| Compound | Method | Remark | Work of separation per unit area [J/m^2] |
|---|---|---|---|
| fcc copper (100)/cubic strontium zirconate (110) | ML-r2SCAN+rVV10 | this method failed a lab check | 1.25 |
| tetragonal tantalum arsenide (001)/hexagonal ruthenium (10-10) | ML-r2SCAN+rVV10 | this method failed a lab check | 5.62 |
| I-43m Li3NbO4(100) on Fm-3m BaO(100), fit 2 | ML-r2SCAN+rVV10 | this method failed a lab check | 0.81 |
| tetragonal copper dialuminide (110)/chalcopyrite-type CuPN₂ (101) | ML-r2SCAN+rVV10 | this method failed a lab check | 2.95 |